Machine-learning estimates, not calculations

| crystal | method | remark | separation work [J/m^2] |
|---|---|---|---|
| face-centered cubic Rh(110)/hexagonal BaAg5(10-10) | ML-predicted r2SCAN+rVV10 | - | 2.74 |
| fcc Cu(111)/rhombohedral RbLaS2(0001) | ML-predicted r2SCAN+rVV10 | this method failed a lab check: work of separation | 0.34 |